Learned estimates of DFT results for possibly hypothetical materials.

ML-r2SCAN+rVV10 gives Ca2AgBiS4 (Fmm2, orthorhombic) (at T = 300 K) a κL at 100 nm grain size of 1.07 W m-1 K-1. ML-r²SCAN predicts that CuIn3O6 (Ia-3, cubic) (at T = 300 K) has a κL at 100 nm grain size of 4.7 W m-1 K-1.